formula  space group  system  functional  remark  result
Na0.5Ag0.5NbO3/Y0.5Bi0.5GaO3 on NaTa0.25Sb0.75O3(001)  -  -  an ML model of a dielectric-dependent hybrid + spin-orbit coupling  this method failed a lab check  valence band offset E_v(Na0.5Ag0.5NbO3) − E_v(Y0.5Bi0.5GaO3) -0.16 eV
P6_3/mmc TaS2(0001) contact to R-3m Cs2O(0001)  -  -  ML-r2SCAN+rVV10 with HSE06 band edges  this method failed a lab check  n-type Schottky barrier height 1.71 eV
Cs2Sr2SiSe5O6  No. 2  -  ML-r²SCAN  -  ion-clamped dielectric constant (r²SCAN) 3.53
Sc20As19 (scandium arsenide)  No. 87  (310) face  ML-r²SCAN  -  work function Φ 4.03 eV
R-3m CdCN2(01-12) deposited on R-3 Ba2BiSbO6(01-12)  -  -  ML-r2SCAN+rVV10 with HSE06 band edges  -  valence band offset E_v(CdCN2) − E_v(Ba2BiSbO6) -0.33 eV
Yb2Si5N8  No. 9  -  ML-r²SCAN  -  estimated bandgap energy 0.31 eV
Sr2Ru3Ge (strontium ruthenium germanide)  No. 25  (211) face  ML-r2SCAN+rVV10  -  surface energy σ 1.19 J/m^2
TbBi3S6  P21/m  S on Bi's site, in the growth that favours it most  ML-r2SCAN+rVV10 with HSE06 band edges  further charges may be stable  formation energy ΔE_f with the Fermi level at the center of the bandgap 1.30 eV
Pnma Ni2Si(101)/P4_2/mnm TiO2(101)  -  -  ML-r2SCAN+rVV10  this method failed a lab check  ideal work of separation 1.51 J/m^2
Fm-3m ZrC(100)/P4_2/mnm SnO2(100)  -  -  ML-r2SCAN+rVV10  this method failed a lab check  ideal work of separation 1.38 J/m^2
R-3m CdCl2(0001) deposited on Pm-3m K3AuO(100)  -  -  ML-r2SCAN+rVV10 with HSE06 band edges  -  valence band offset E_v(CdCl2) − E_v(K3AuO) -4.42 eV
C9H14GaN3O10  No. 2  -  ML-r2SCAN+rVV10  -  formation energy per atom -0.75 eV atom⁻¹
Co2Si/O-terminated diamond(001) interface  -  -  ML-r2SCAN with HSE06 band edges  this method failed a lab check  n-type Schottky barrier height 3.17 eV
SrZrO3–CaHfO3 heterointerface on LaSc0.25In0.75O3(001)  -  -  an ML model of a dielectric-dependent hybrid + spin-orbit coupling  this method failed a lab check  valence band offset E_v(SrZrO3) − E_v(CaHfO3) -0.12 eV
stannite-type Cu2CoSnS4  -  copper diffusion via vacancies, ion charge: 1, path: the easiest  ML-HSE06 on a learned potential's paths  -  diffusion energy barrier 1.03 eV
P6_3/mmc MoTe2(0001) deposited on P6_3/mmc MoSe2(0001), fit 2  -  -  ML-r2SCAN+rVV10 with HSE06 band edges  -  valence band offset E_v(MoTe2) − E_v(MoSe2) 0.15 eV
Sr4SbAsO  No. 107  carbon atom occupying an arsenic lattice site  ML-r2SCAN+rVV10 with HSE06 band edges  further charges may be stable  acceptor level (0/-1) above E_v 0.94 eV
Fmmm Cs2P3(100)/C2/c Y2SiO5(10-1)  -  -  ML-r2SCAN+rVV10  this method failed a lab check  ideal work of separation 0.52 J/m^2
Lu2Zr2O7 (lutetium zirconium oxide)  No. 12  -  ML-r²SCAN  -  rigidity modulus 30.9 GPa
amorphous Mo65Zr23N12  -  -  ML-r²SCAN  a learned potential made the glass; the modulus is about 15% above a fully relaxed glass's  elastic modulus 147 GPa
Sc2AgO (scandium silver oxide)  No. 63  (010) face  an ML model of the study of adsorption in HSE06 (starting from r2SCAN's structures)  -  HSE06-calculated sulfur adsorption energy ΔE_S -2.91 eV
Li56Al38Si6 glass (at.%, ρ = 2.527 g/cm³)  -  -  ML-r2SCAN+rVV10  a learned potential made the glass  elastic modulus 82 GPa
BaAgSbPd  No. 44  neutral palladium vacancy, Pd-rich  ML-r²SCAN  -  formation energy E_f 0.83 eV
LaYO3–PbHfO3 heterointerface on PbTiO3(001)  -  -  an ML model of a dielectric-dependent hybrid + spin-orbit coupling  this method failed a lab check  valence band offset E_v(LaYO3) − E_v(PbHfO3) -0.66 eV
ZrNiGe  Pnma  -  ML-r²SCAN  -  rigidity modulus 92 GPa
Y4ScTlB2O12  P1  -  ML-r²SCAN  without LO-TO splitting  maximum zone-center phonon frequency (no LO-TO splitting) 1094 cm^-1
Fm-3m ScSe(100) on I-43d Th3P4(100)  -  -  ML-r2SCAN+rVV10 with HSE06 band edges  this method failed a lab check  n-type Schottky barrier height -0.27 eV
Sr2MnO3 (strontium manganese oxide)  No. 29  -  ML-HSE06  -  estimated bandgap energy 2.85 eV
ZnRhTi2 intermetallic  No. 26  (110) face  an ML model of the study of adsorption in HSE06+D4 (starting from r2SCAN+rVV10's structures)  -  CO adsorption energy (HSE06+D4) -2.49 eV
La2Ni3RuSb4 (lanthanum nickel ruthenium antimonide)  No. 115  -  ML-r²SCAN  -  plasma energy 3.11 eV
NaSbP2Se6  No. 14  -  ML-r²SCAN  -  compression modulus 17.2 GPa
N impurity in HCP Co at T = 550 K  -  -  ML-r²SCAN  -  Gibbs free energy of grain boundary segregation -0.53 eV